Estimated by a model fitted to DFT

* Si2N2O in Cmc21, Hf_Si substitution next to a Co atom at an interstitial site: ML-estimated HSE06 (remark: shallow levels aren't counted) transition level above valence band (+2/+1) 1.01 eV
* rutile SnO2 in P42/mnm, Zn_Sn substitutional defect with a single C atom replacing O as its nearest neighbour: estimated HSE06 (remark: shallow levels aren't counted) thermodynamic +2/0 level above the valence band 2.48 eV
* ferroelectric orthorhombic HfO2, P_Hf substitution next to Sc substituting for Hf: ML-estimated HSE06 (remark: shallow levels aren't counted) location of ε(+2/+1) above the valence band edge 0.61 eV
* cubic BN, substitutional Al on the B sublattice next to Li in place of one B atom: surrogate HSE06 (remark: shallow levels aren't counted) 0/-1 level, VBM-referenced 1.28 eV
* zinc-blende GaAs, W_Ga-Co_i pair: estimated HSE06 (remark: shallow levels aren't counted) transition level above valence band (+2/+1) 0.6 eV
* alpha-quartz SiO2 in P3221, O at an interstitial site next to one Na atom in place of a host Si atom: estimated HSE06 (remark: shallow levels aren't counted) E(0/-1) − E_VBM 2.2 eV
* tetragonal SrTiO3, C on Sr's site next to Re on Sr's site: estimated HSE06 (remark: shallow levels aren't counted) +4/+2 level, VBM-referenced 2.16 eV
* Hf0.5Zr0.5O2 in hafnia's polar orthorhombic form, with Hf and Zr in alternate (001) planes, nearest-neighbour pair of substitutional Ba on the Hf site and Ba occupying one Hf site: surrogate HSE06 (remark: shallow levels aren't counted) transition level above valence band (+1/0) 0.73 eV
* monoclinic Ga2O3, Cu_Ga-Sr_Ga pair: ML-estimated HSE06 (remark: shallow levels aren't counted) ε(0/-1) referenced to the valence band edge 1.2 eV
* silicon, complex of a Be atom at an interstitial site and a Cr_i interstitial: estimated HSE06 (remark: shallow levels aren't counted) transition level above valence band (+2/+1) 0.01 eV
* alpha-CaF2, Al_Ca substitutional defect paired with Si substituting for Ca at nearest-neighbour distance: ML-predicted HSE06 (remark: shallow levels aren't counted) thermodynamic +1/-1 level above the valence band 7.96 eV
* 2H-WSe2 in P63/mmc, In on the W site next to Sr in place of one W atom: ML-estimated HSE06 (remark: shallow levels aren't counted) energy of the -2/-3 transition above the valence band top 1.22 eV